Surrogate-model predictions

compound  method  interface separation energy [J/m2]
cubic RbCl(100) on top of cubic Li$_{2}$AgSb(100)  ML-r²SCAN+rVV10  0.51